A fitted model's guesses for possibly hypothetical materials

With ML-r²SCAN, we obtain for the (102) facet of Al3 Mn1 Pd3 Pt10 Sn1 Ti2 in P4/nmm a surface formation energy of 1.86 J m-2.